Machine-learning estimates.

Within ML-r2SCAN meta-GGA, Co with Ca in solid solution (450 K) is found to have a grain-boundary segregation free energy ΔG_seg of -1.5 eV. Pt with Os in solid solution (800 K) was studied in ML-r2SCAN meta-GGA, where its grain-boundary segregation free energy ΔG_seg equals 0.0 eV. Within ML-r2SCAN meta-GGA, Pb in Ru at 600 K is found to have a grain-boundary segregation free energy ΔG_seg of -1.0 eV. P in Ir at 650 K was studied in ML-r2SCAN meta-GGA, where its grain-boundary segregation free energy ΔG_seg equals -1.8 eV. Mo with Pd in solid solution (650 K) was studied in ML-r2SCAN meta-GGA, where its grain-boundary segregation free energy ΔG_seg equals -1.2 eV. Ir with Ga in solid solution (800 K) was studied in ML-r2SCAN meta-GGA, where its grain-boundary segregation free energy ΔG_seg equals -0.4 eV. Within ML-r2SCAN meta-GGA, Cu with Ge in solid solution (550 K) is found to have a grain-boundary segregation free energy ΔG_seg of -0.4 eV. Within ML-r2SCAN meta-GGA, Ti with O in solid solution (600 K) is found to have a grain-boundary segregation free energy ΔG_seg of -0.1 eV.